Properties predicted by machine learning for real and hypothetical materials (not calculations)

When tetragonal BaZnSi3Ir2W (#107) is calculated with ML-r²SCAN, the electronic DOS g(E_F) is 0.392 per eV per atom.

When monoclinic CaBa2I2Br4 (#13) is calculated with ML-r²SCAN+rVV10, the average volume per atom is 37.6 Å^3/atom.

We ran ML-r²SCAN on orthorhombic potassium copper oxide (K2CuO2) (#71) and found that its F_vib(1000 K) is -328 meV atom⁻¹.

When rhombohedral OsOCl (#166) is calculated with ML-r²SCAN+rVV10 shifted to the HSE06 gap, the optical birefringence at 589 nm is 0.90.

When a Zn-on-Al antisite in triclinic zinc aluminum sulfide (Zn5Al4S11) (#1) (optimal growth conditions for forming the defect) is calculated with ML-r²SCAN+rVV10 with HSE06 band edges (remark: further charges may be stable), the ΔE_f(q = 0) with the Fermi energy at the VBM is 1.24 eV.

We ran ML-r²SCAN+rVV10 on rhombohedral Y2Tb6Cs9Fr3Cl36 (#167) and found that its maximum phonon gap is 40 1/cm.

When K3SrHP2O8 (C2/m) is calculated with ML-r²SCAN+SOC, the conduction-band spin splitting is 0.0 meV.

We ran ML-r²SCAN+rVV10 on monoclinic thallium yttrium protactinium chloride (Tl2YPaCl8) (#10) and found that its estimated lowest direct bandgap including spin-orbit interaction is 0.55 eV.